- tetragonal Zn3Sb6SeO14(1 1 0) surface (P4/ncc): ML-r²SCAN surface energy 0.4 J/m²